Estimated by a model fitted to DFT

cubic Nb3Ge (100)/cubic LiCl (100) interface | ML-r2SCAN+rVV10 (remark: this method failed a lab check: work of separation) | separation work 0.59 J m⁻²
L12 Ni3Si (110)/hexagonal BN (0001) interface | ML-r2SCAN+rVV10 (remark: this method failed a lab check: work of separation) | separation work 1.1 J m⁻²